# Estimates from a network trained on simulations

With ML-r2SCAN+rVV10, we obtain for bromine pentafluoride (BrF5) [P-1] an electron effective mass m* of 2.70 mₑ.
With ML-r²SCAN, we obtain for Eu4ReRuO10 [P-43n] (remark: without LO-TO splitting) a maximum zone-center phonon frequency (no LO-TO splitting) of 746 cm-1.
With ML-r²SCAN, we obtain for TlBi(210) surface [Fm-3m] a γ_surf of 0.31 J/m².
Calculations on Ca migration by the interstitial mechanism in CaFe2O4 [Fd-3m] (charge: 2, path: the easiest) with ML-r2SCAN on a learned potential's paths yield a diffusion barrier of 0.49 eV.
With ML-r2SCAN+rVV10, we obtain for Ti2TaSe6 [Ama2] a ΔHf of -1.15 eV/atom.
Calculations on Lu4Ga2O [P21/m] with ML-GGA-PBEsol yield a ΔHf of -1.19 eV/atom.
Calculations on Ba3CuTe2O9(0001) surface [P-3m1] with ML-RPBE yield a DFT-RPBE adsorption energy E_ads of H of -0.34 eV.
With ML-GGA-PBEsol, we obtain for Ir2HfGe [Fm-3m] a modulus of rigidity of 27.4 GPa.
With ML-r²SCAN, we obtain for non-crystalline Co50B45Fe5 (remark: a learned potential made the glass) a material density of 7.45 g/cm3.
Calculations on a stack of two BiSeBr monolayers with ML-r2SCAN+rVV10 (remark: this method failed a lab check) yield a work of separation of 0.233 J/m².
With ML-r²SCAN, we obtain for K2PbBe2F8 [R-3m] a predicted band gap of 6.28 eV.
Calculations on the neutral O vacancy in zinc metagermanate (ZnGeO3) [R-3] (O-rich) with ML-r²SCAN yield a formation energy E_f of 4.80 eV.
Calculations on Sb(0001) on WO3(−101) (monoclinic tungsten trioxide structure) with ML-r2SCAN+rVV10 with HSE06 band edges yield an n-type Schottky barrier height of 0.15 eV.
Calculations on MnPuF6 [R-3] with ML-HSE yield an electronic contribution to the dielectric constant of 2.46.
With ML-r2SCAN+rVV10, we obtain for Cd8Mn23CoTe32 [P-42m] a ΔHf of -0.51 eV/atom.
With ML-r2SCAN with HSE06 band edges, we obtain for a MgCu2/6H-SiC(0001) Schottky contact (remark: this method failed a lab check) an n-type Schottky barrier height of 1.31 eV.
Calculations on P-421c Pd4Se(100) on Fm-3m BaO(100) with ML-r2SCAN+rVV10 with HSE06 band edges (remark: this method failed a lab check) yield an n-type Schottky barrier height of 1.41 eV.
With ML-r2SCAN+rVV10, we obtain for Rb2Cr2TiS6 [P2_1/m] a predicted band gap of 1.07 eV.
With ML-r²SCAN, we obtain for Zn4InGe4N9 [I-42d] a r2SCAN electronic dielectric constant of 5.84.
With ML-r²SCAN, we obtain for Y3RhS2 [Immm] an ωp of 3.19 eV.
Calculations on Fm-3m GeTe(100) on Fm-3m LiBr(100) with ML-r2SCAN+rVV10 (remark: this method failed a lab check) yield a work of separation of 0.27 J/m².
Calculations on CaCd2Ga2(103) surface [I4/mmm] with ML-r²SCAN yield an electron work function of 3.93 eV.
Calculations on the AlInP2(100) [zincblende (110)]/Pb2ZrTiO6(110) [perovskite (100)] heterojunction with ML-r2SCAN+rVV10 with HSE06 band edges yield a valence band discontinuity ΔEv (positive if higher in AlInP2) of 1.83 eV.
With ML-r2SCAN+rVV10, we obtain for amorphous Hf57Al23Zr13La7 oxynitride with 11% N (remark: a learned potential made the glass) a per-atom formation energy of -3.38 eV/atom.
Calculations on ZnIn3AsSe4 [R3m] with ML-r²SCAN yield an electron effective mass m* of 0.123 mₑ.
With ML-r²SCAN, we obtain for ordered Si0.5Sn0.5Pt [Pmm2] an ωp of 6.00 eV.
Calculations on the (010) surface of AgBiSeS [Cc] (from the bulk band edges) with ML-r²SCAN yield an E_vac − E_VBM of 5.24 eV.
Calculations on monolayer ZrNCl on Rh(100) with ML-r2SCAN+rVV10 with HSE06 band edges (remark: this method failed a lab check) yield an n-type Schottky barrier height of 0.16 eV.
Calculations on HoMnFe4 [P6_3mc] with ML-r²SCAN yield a bulk modulus K of 112 GPa.
With ML-r2SCAN on a learned potential's paths, we obtain for migration of the Zn interstitial in V4Zn5 [I4/mmm] (path: the easiest) a diffusion barrier of 0.02 eV.
With ML-r²SCAN, we obtain for RbUNiSn4S9 [P-3m1] a ΔHf of -0.81 eV/atom.
Calculations on Pt6CuAl [P4/mmm] with ML-r²SCAN yield a modulus of rigidity of 80 GPa.